Na2Rb2ZnBi2 (R-3m), at 300 K | ML-r²SCAN+rVV10 | lattice thermal conductivity κl in the c direction: 0.8 W/m-K
NaCdPO4 (P21/c), at 300 K | ML-DFT-r2SCAN | lattice thermal conductivity κl in the c direction: 1.6 W/m-K
Cu2CdSiSe4 (Pmn21), at 300 K | ML-DFT-r2SCAN | lattice thermal conductivity κl in the c direction: 3.0 W/m-K
MnBi2Mo3F17 (P-1), at 300 K | ML-r²SCAN+U | lattice thermal conductivity κl in the c direction: 1.0 W/m-K
γ0-Li2ZnSiO4, at 300 K | ML-DFT-r2SCAN | lattice thermal conductivity κl in the c direction: 10 W/m-K
La3MnInS7 (P63), at 300 K | ML-DFT-r2SCAN | lattice thermal conductivity κl in the c direction: 1.8 W/m-K
LaBe5BiTe7S (P2), at 300 K | ML-r²SCAN+rVV10 | lattice thermal conductivity κl in the c direction: 1.9 W/m-K
K2RbInP2 (Ibam), at 300 K | ML-DFT-r2SCAN | lattice thermal conductivity κl in the c direction: 1.2 W/m-K
MnInMoF6 (P-31c), at 300 K | ML-r²SCAN+U | lattice thermal conductivity κl in the c direction: 0.5 W/m-K
MgSiO3 (Pnma), at 300 K | ML-DFT-r2SCAN | lattice thermal conductivity κl in the c direction: 17 W/m-K
Rb4Cu3F10 (C2), at 300 K | ML-DFT-r2SCAN | lattice thermal conductivity κl in the c direction: 1.0 W/m-K
Y3Al7Fe2Se14 (Cm), at 300 K | ML-r²SCAN+rVV10 | lattice thermal conductivity κl in the c direction: 1.1 W/m-K
AgSi2AlO6 (C2/c), at 300 K | ML-DFT-r2SCAN | lattice thermal conductivity κl in the c direction: 3.2 W/m-K
FeSc2GaO6 (P1), at 300 K | ML-r²SCAN+U | lattice thermal conductivity κl in the c direction: 8 W/m-K
CePuSb2Se2S2 (Cm), at 300 K | ML-r²SCAN+rVV10 | lattice thermal conductivity κl in the c direction: 1.1 W/m-K
AcSeF (P4/nmm), at 300 K | ML-DFT-r2SCAN | lattice thermal conductivity κl in the c direction: 3.2 W/m-K